A fitted model's guesses for known or invented materials:

When a β-Al1.5In0.25Ga0.25O3/β-AlIn0.5Ga0.5O3 heterostructure on a (−201) β-Ga2O3 substrate is calculated with an ML model of a dielectric-dependent hybrid + SOC (remark: this method failed a lab check), the ΔE_v (β-Al1.5In0.25Ga0.25O3 relative to β-AlIn0.5Ga0.5O3) is -0.4 eV.